{"compound": "SiGeO4", "space_group": "#88", "system": "point defect V_Ge", "method": "ML-r2SCAN with HSE06 band edges", "remark": "further charges may be stable", "(+/0) charge transition level above the VBM [eV]": 2.0}
{"compound": "In3O3(AsO4)", "space_group": "#160", "system": "point defect O_i", "method": "ML-r2SCAN with HSE06 band edges", "remark": "further charges may be stable", "(+/0) charge transition level above the VBM [eV]": 1.5}
{"compound": "Ag2BeSiSe4", "space_group": "#82", "system": "point defect B_Si", "method": "ML-r2SCAN with HSE06 band edges", "remark": "further charges may be stable", "(+/0) charge transition level above the VBM [eV]": 0.1}
{"compound": "Ac2MgSiN4", "space_group": "#152", "system": "point defect Mg_i", "method": "ML-r2SCAN with HSE06 band edges", "remark": "further charges may be stable", "(+/0) charge transition level above the VBM [eV]": 2.9}
{"compound": "Mg2HgCdS4", "space_group": "#121", "system": "point defect In_Cd", "method": "ML-DD-RSH-CAM", "remark": "further charges may be stable", "(+/0) charge transition level above the VBM [eV]": 3.2}
{"compound": "CuInW2O8", "space_group": "#15", "system": "point defect Mg_Cu", "method": "ML-r2SCAN with HSE06 band edges", "remark": "further charges may be stable", "(+/0) charge transition level above the VBM [eV]": 1.4}
{"compound": "Ba6SrZr(BO3)6", "space_group": "R-3", "system": "La on Sr's site", "method": "ML-HSE06", "remark": "further charges may be stable", "(+/0) charge transition level above the VBM [eV]": 4.8}
{"compound": "Ag2CdSnS4", "space_group": "Pc", "system": "Er on Cd's site", "method": "ML-r2SCAN+rVV10 with HSE06 band edges", "remark": "further charges may be stable; 4f levels left out", "(+/0) charge transition level above the VBM [eV]": 1.6}
{"compound": "Rb2PtCl6", "space_group": "Fm-3m", "system": "Pt vacancy", "method": "ML-HSE06", "remark": "further charges may be stable", "(+/0) charge transition level above the VBM [eV]": 1.2}
{"compound": "Cu2HgSiSe4", "space_group": "#31", "system": "point defect W_Cu", "method": "ML-DD-RSH-CAM", "remark": "further charges may be stable", "(+/0) charge transition level above the VBM [eV]": 1.4}
{"compound": "Gd3CrO6", "space_group": "#148", "system": "point defect Gd_i", "method": "ML-DD-RSH-CAM", "remark": "further charges may be stable", "(+/0) charge transition level above the VBM [eV]": 4.8}
{"compound": "Sr2SiSe4", "space_group": "#11", "system": "point defect Si_Se", "method": "ML-HSE06", "remark": "further charges may be stable", "(+/0) charge transition level above the VBM [eV]": 1.3}
{"compound": "Cs2GeTe2S", "space_group": "#12", "system": "point defect Co_Ge", "method": "ML-r2SCAN+rVV10 with HSE06 band edges", "remark": "further charges may be stable", "(+/0) charge transition level above the VBM [eV]": 0.2}
{"compound": "tellurium(IV) oxide", "space_group": "#43", "system": "point defect Mn_Te", "method": "ML-HSE06", "remark": "further charges may be stable", "(+/0) charge transition level above the VBM [eV]": 0.4}
{"compound": "HgCdSe2", "space_group": "#122", "system": "point defect Cd_i", "method": "ML-HSE06", "remark": "further charges may be stable", "(+/0) charge transition level above the VBM [eV]": 0.7}
{"compound": "SrCaO2", "space_group": "#141", "system": "point defect La_Ca", "method": "ML-HSE06", "remark": "further charges may be stable", "(+/0) charge transition level above the VBM [eV]": 5.1}
{"compound": "BeZn3Se4", "space_group": "#215", "system": "point defect Se_i", "method": "ML-HSE06", "remark": "further charges may be stable", "(+/0) charge transition level above the VBM [eV]": 0.4}
{"compound": "FrNi2Te3", "space_group": "#164", "system": "point defect V_Te", "method": "ML-DD-RSH-CAM", "remark": "further charges may be stable", "(+/0) charge transition level above the VBM [eV]": 0.4}
{"compound": "NH4CsF2", "space_group": "#62", "system": "point defect F_i", "method": "ML-HSE06", "remark": "further charges may be stable", "(+/0) charge transition level above the VBM [eV]": 2.3}
{"compound": "Mg2Nb2O7", "space_group": "#36", "system": "point defect O_i", "method": "ML-r2SCAN with HSE06 band edges", "remark": "further charges may be stable", "(+/0) charge transition level above the VBM [eV]": 1.7}
{"compound": "Sr2Ag2O3", "space_group": "#139", "system": "point defect Ag_i", "method": "ML-HSE06", "remark": "further charges may be stable", "(+/0) charge transition level above the VBM [eV]": 1.8}
{"compound": "Mg2BrCl3", "space_group": "#166", "system": "point defect O_Cl", "method": "ML-r2SCAN+rVV10 with HSE06 band edges", "remark": "further charges may be stable", "(+/0) charge transition level above the VBM [eV]": 1.3}
{"compound": "Ga2GeO5", "space_group": "Cmcm", "system": "Bi on O's site", "method": "ML-HSE06", "remark": "further charges may be stable", "(+/0) charge transition level above the VBM [eV]": 3.4}
{"compound": "KNaLaNbO5", "space_group": "P4/nmm", "system": "Ti on Nb's site", "method": "ML-DD-RSH-CAM", "remark": "further charges may be stable", "(+/0) charge transition level above the VBM [eV]": 2.3}